rhombohedral Be6Mg2Sb2Te5 in R-3m was studied in ML-HSE06, where its estimated band gap equals 1.40 eV.